Learned estimates of DFT results for real and hypothetical materials.

Calculations on SrHf0.75Ti0.25O3/PbTiO3 on Sr0.5Pb0.5Zr0.25Ge0.75O3(001) with an ML model of a dielectric-dependent hybrid+SOC (remark: this method failed a lab check) yield a valence band discontinuity ΔE_v (positive if higher in the first layer) of -1.4 eV.
Calculations on a β-AlGaO3/β-Al1.5Ga0.5O3 heterostructure, coherently strained to (−201)-oriented β-Al1.25Ga0.75O3 with an ML model of a dielectric-dependent hybrid+SOC (remark: this method failed a lab check) yield a valence band discontinuity ΔE_v (positive if higher in the first layer) of 0.2 eV.
With an ML model of a dielectric-dependent hybrid+SOC, we obtain for a Sr0.5Pb0.5Hf0.5Sn0.5O3/KNb0.5Sb0.5O3 heterostructure, coherently strained to (001)-oriented LaAlO3 (remark: this method failed a lab check) a valence band discontinuity ΔE_v (positive if higher in the first layer) of 1.4 eV.
Calculations on a KNbO3/SrZrO3 heterostructure, coherently strained to (001)-oriented PbTiO3 with an ML model of a dielectric-dependent hybrid+SOC (remark: this method failed a lab check) yield a valence band discontinuity ΔE_v (positive if higher in the first layer) of 0.4 eV.
With an ML model of a dielectric-dependent hybrid+SOC, we obtain for a β-Al0.25In0.5Ga1.25O3/β-Al0.75Ga1.25O3 heterostructure, coherently strained to (−201)-oriented β-Ga2O3 (remark: this method failed a lab check) a valence band discontinuity ΔE_v (positive if higher in the first layer) of 0.5 eV.
Calculations on a β-Al1.5In0.5O3/β-Al0.75Ga1.25O3 heterostructure, coherently strained to (001)-oriented β-Al1.5In0.5O3 with an ML model of a dielectric-dependent hybrid+SOC (remark: this method failed a lab check) yield a valence band discontinuity ΔE_v (positive if higher in the first layer) of -0.2 eV.
Calculations on K0.5Na0.5SbO3/BiGa0.25Sc0.75O3 on KNbO3(001) with an ML model of a dielectric-dependent hybrid+SOC (remark: this method failed a lab check) yield a valence band discontinuity ΔE_v (positive if higher in the first layer) of -1.3 eV.
With an ML model of a dielectric-dependent hybrid+SOC, we obtain for a KNbO3/SrHf0.5Ti0.5O3 heterostructure, coherently strained to (001)-oriented Ba0.5Pb0.5TiO3 (remark: this method failed a lab check) a valence band discontinuity ΔE_v (positive if higher in the first layer) of 0.2 eV.
Calculations on a SrSnO3/LaAl0.25Sc0.75O3 heterostructure, coherently strained to (001)-oriented GdLuO3 with an ML model of a dielectric-dependent hybrid+SOC (remark: this method failed a lab check) yield a valence band discontinuity ΔE_v (positive if higher in the first layer) of -0.7 eV.
With an ML model of a dielectric-dependent hybrid+SOC, we obtain for a PbZr0.25Sn0.75O3/Ba0.5Sr0.5Zr0.25Hf0.75O3 heterostructure, coherently strained to (001)-oriented LSAT (remark: this method failed a lab check) a valence band discontinuity ΔE_v (positive if higher in the first layer) of 1.0 eV.
Calculations on a La0.5Y0.5ScO3/Sr0.5Pb0.5HfO3 heterostructure, coherently strained to (001)-oriented GdInO3 with an ML model of a dielectric-dependent hybrid+SOC (remark: this method failed a lab check) yield a valence band discontinuity ΔE_v (positive if higher in the first layer) of -0.7 eV.
Calculations on a β-Al0.25In0.25Ga1.5O3/β-In0.25Ga1.75O3 heterostructure, coherently strained to (001)-oriented β-AlIn0.5Ga0.5O3 with an ML model of a dielectric-dependent hybrid+SOC (remark: this method failed a lab check) yield a valence band discontinuity ΔE_v (positive if higher in the first layer) of 0.0 eV.